In contrast, Ni5Sn3 has an ML-estimated hardness of 7.1 GPa.
The ML-estimated Debye temperature θ_D of NbNiZr (No. 229) is on the order of 287 K.